Machine-learning estimates for possibly hypothetical materials

Calculations on DyIr2O6Sm (space group C2/m, #12) with ML-r2SCAN shifted to the HSE06 gap yield an index of refraction at 589 nm of 2.46.
Calculations on Al3Pt2RhZr3 (space group P-62m, #189) with ML-DFT-r2SCAN yield a ρ_calc of 8.92 g/cc.